an ML model of a dielectric-dependent hybrid with spin–orbit coupling gives the junction between BaHfxTi1−xO3 (x = 0.75) and lanthanum scandate, strained to LSAT (001) (remark: this method failed a lab check) a ΔEv (BaHf0.75Ti0.25O3 relative to LaScO3) of -0.24 eV.

ML-r²SCAN+rVV10 with HSE06 band edges gives the cadmium cyanamide (01-12) (R-3m)/gallium arsenide (100) (F-43m) heterointerface, coincidence cell 2 a ΔEv (CdCN2 relative to GaAs) of -1.50 eV.

an ML model of a dielectric-dependent hybrid with spin–orbit coupling predicts that the junction between BaxPb1−xTiO3 (x = 0.5) and YGaxIn1−xO3 (x = 0.5), strained to CaTiO3 (001) (remark: this method failed a lab check) has a ΔEv (Ba0.5Pb0.5TiO3 relative to YGa0.5In0.5O3) of 1.31 eV.

ML-HSE06 predicts that Mg2O4Pb [Fd-3m] has a predicted band gap of 2.29 eV.